cubic rubidium calcium fluoride (100) covered by trigonal Ti3O(10-11) / ML-r2SCAN+rVV10 with HSE06 band edges (remark: this method failed a lab check) / electron Schottky barrier 1.14 eV
tetragonal copper gallium diselenide (110) covered by cubic zirconium nitride (100) / ML-r2SCAN+rVV10 with HSE06 band edges (remark: this method failed a lab check) / electron Schottky barrier 0.57 eV
cuprite cuprous oxide (110) covered by cubic dysprosium dihydride (111) / ML-r2SCAN+rVV10 with HSE06 band edges (remark: this method failed a lab check; 4f levels left out) / electron Schottky barrier 0.49 eV
tetragonal iron(II) fluoride (100) covered by hexagonal carbon(0001) / ML-r2SCAN+rVV10 with HSE06 band edges (remark: this method failed a lab check) / electron Schottky barrier 1.56 eV
cubic zinc selenide (110) covered by orthorhombic Pd3B(001) / ML-r2SCAN+rVV10 with HSE06 band edges (remark: this method failed a lab check) / electron Schottky barrier 1.01 eV
hexagonal molybdenum disulfide (0001) covered by rutile ruthenium dioxide (101) / ML-r2SCAN+rVV10 with HSE06 band edges (remark: this method failed a lab check) / electron Schottky barrier 0.82 eV
hexagonal silicon nitride (0001) covered by bcc tantalum(110) / ML-r2SCAN+rVV10 with HSE06 band edges (remark: this method failed a lab check) / electron Schottky barrier 3.62 eV
orthorhombic OsAs2(001) covered by C15 PrMg2(111), coincidence cell 2 / ML-r2SCAN+rVV10 with HSE06 band edges (remark: this method failed a lab check; 4f levels left out) / electron Schottky barrier 0.74 eV
cubic barium stannate (100) covered by CaCu5-type ThIr5(11-21), coincidence cell 3 / ML-r2SCAN+rVV10 with HSE06 band edges (remark: this method failed a lab check) / electron Schottky barrier -0.39 eV
antifluorite potassium telluride (110) covered by hexagonal tungsten diboride (0001), coincidence cell 2 / ML-r2SCAN+rVV10 with HSE06 band edges (remark: this method failed a lab check) / electron Schottky barrier 0.36 eV
rock-salt magnesium oxide (100) covered by γ′-Cu3Al(100) / ML-r2SCAN+rVV10 with HSE06 band edges (remark: this method failed a lab check) / electron Schottky barrier 3.49 eV
P6/mmm YB2(11-20) on P4/nmm PrSF(001) / ML-r2SCAN+rVV10 with HSE06 band edges (remark: this method failed a lab check; 4f levels left out) / electron Schottky barrier -0.30 eV
defect chalcopyrite zinc aluminum selenide (001) covered by fcc gold(110) / ML-r2SCAN+rVV10 with HSE06 band edges (remark: this method failed a lab check) / electron Schottky barrier 1.78 eV
monoclinic Ba2ZnO3(001) covered by C15 HfMo2(110) / ML-r2SCAN+rVV10 with HSE06 band edges (remark: this method failed a lab check) / electron Schottky barrier 0.85 eV
rhombohedral gallium oxide (0001) covered by γ′-Cu3Al(001) / ML-r2SCAN+rVV10 with HSE06 band edges (remark: this method failed a lab check) / electron Schottky barrier 0.86 eV
rock-salt magnesium oxide (100) covered by tetragonal Zr5Te4(110) / ML-r2SCAN+rVV10 with HSE06 band edges (remark: this method failed a lab check) / electron Schottky barrier 2.65 eV